Rough figures, taken from calculations and perturbed at random

crystal  symmetry  case  functional  remark  result
4H-SiC  P63mc  N on C's site next to Si on C's site  approximate HSE  -  binding energy of the complex (energy released on pairing) for neutral defects -0.38 eV
ZrO2  P42/nmc  F migration by the vacancy mechanism, tetragonal, on O's site, paired with a vacancy of O, charge +1  approximate HSE  At the highest saddle the closed shell isn't the lowest electronic state  (0 0 1) in-plane migration barrier 1.92 eV